Every entry in this file is a machine-learned estimate of what the listed functional would return, not a calculated or measured result. Some random noise has been added.

When the O_i defect at the plane of contact between Zr5Si3 (Mn5Si3 type) and Si(111) (remark: an idealized interface) is treated with ML-estimated r2SCAN, the interfacial segregation energy (energy at the preferred interface site, taking the semiconductor interior as zero) is -0.9 eV.
For the interfacial work of separation (both surfaces relaxed, impurity retained by the one that binds it more strongly) for Au(111) deposited over 4.9 atoms/nm² of Cl on LiNbO3(11-20) (lithium niobate structure) (remark: this method failed a lab check: a work of adhesion's change between two substrates), the ML-estimated r2SCAN+rVV10 value is 0.5 J/m².
As for the Zn monovacancy immediately neighbouring Cu on the Zn sublattice in ZnS, the pair binding energy (energy of the isolated neutral defects minus that of the neutral pair) with ML-estimated HSE06 comes out at about -0.1 eV.
Entry for the first-neighbour pair formed by Fe on the Ga sublattice and one H atom in an interstitial position in GaAs (F-43m): ML-estimated HSE06 binding energy (drop in energy from two distant neutral defects to one neutral pair) = 1.3 eV.
System: a pair of adjacent defects in monolayer MoS2 comprising the W adatom and substitutional In on the Mo site (remark: all defects neutral); functional: ML-estimated HSE06; defect-pair binding energy: 1.96 eV.
ML-estimated r2SCAN puts the segregation energy for Sn substituting for Si located at the Si(001)/ZrMo2 (relaxed from COD 1522745) boundary (remark: an idealized interface) at about -1.17 eV.
If ML-estimated r2SCAN is used for Cu(111) on B-ended aluminium diboride-type NbB2(0001) with an amount of N equivalent to 3/4 ML trapped beneath the film (remark: not checked against measurements), the resulting separation energy per unit area (after relaxation, impurity kept on the side that minimizes the energy) is 0.0 J/m2.
For a system consisting of the 1NN complex of Re occupying one Ge site with the Ru-on-Ge substitution in SiGe, ordered as zinc blende (the real alloy is random), the ML-estimated HSE06 association energy (energy released on pairing, with all species neutral) is 0.8 eV.
For the nearest-neighbour configuration of Be occupying one Si site and a single Cd atom replacing Zr in zircon, ZrSiO4 (remark: all defects neutral), the ML-estimated HSE06 pairwise binding energy is 0.3 eV.
Checked the ML-estimated r2SCAN+rVV10 relaxed work of separation (cost per unit area of detaching the film, with the impurity on the more favourable face) for the Al3Sc(111)/B-ended aluminium diboride-type HfB2(0001) junction incorporating 3/4 ML of C (remark: this method has passed no lab check, and failed one on pairs that react) and got 2.28 J/m2.
Next is the Bi(0001)/niobium monoxide-type NbO(110) interface after the addition of a sheet density of 1.3e15 Cl atoms per cm² (remark: not checked against measurements), where ML-estimated r2SCAN puts the relaxed separation energy per unit area at 0.8 J/m2.
The ML-estimated r2SCAN number for the minimum segregation energy (interface minus semiconductor interior, at the most favourable site) of an extra N atom between lattice sites sitting between the TiSi film and the SiGe(001) surface (remark: an idealized interface) is about -2.22 eV.
Next is Ag at an interstitial site at an interface site in the NbC (rock salt)/Si(001) stack (remark: an idealized interface), where ML-estimated r2SCAN puts the interface segregation energy (lowest-energy interface site minus semiconductor bulk site) at -1.9 eV.
We consider a single B interstitial at the Si(001) face beneath a layer of amorphous AlO1.29N0.14 (remark: an idealized interface; a learned potential made the glass), for which the ML-estimated r2SCAN best-site segregation energy is -0.5 eV.
With the ML-estimated r2SCAN+rVV10 functional, the relaxed interfacial work of separation for spinel-type MgGa2O4(001) coated with Au(001), with 0.38 ML of Ti at the boundary (remark: this method failed a lab check: a work of adhesion's change between two substrates) works out to about 2.1 J/m2.
